ML-r2SCAN predicts that O6Ti2Zr (space group #58) has a heat of formation of -3.43 eV/atom.
ML-r2SCAN gives Ag9Ba3Zn2 (space group #71) a heat of formation of -0.18 eV/atom.
ML-r2SCAN+U predicts that Ag5Ba4Cu2O31Os3Sr8 (space group #1) has a heat of formation of -1.95 eV/atom.
ML-r2SCAN+rVV10 predicts that C20H12O5W (space group #2) has a heat of formation of -0.17 eV/atom.
ML-r2SCAN+U gives AsFe2NiO7Se (space group #2) a heat of formation of -1.33 eV/atom.
ML-r2SCAN predicts that Ta6NiAl (space group Pm-3) has a heat of formation of -0.11 eV/atom.
ML-r2SCAN+rVV10 predicts that Mo3PbSe6 (space group #187) has a heat of formation of -0.67 eV/atom.
ML-r2SCAN predicts that C2Ca2O8 (space group #1) has a heat of formation of -1.98 eV/atom.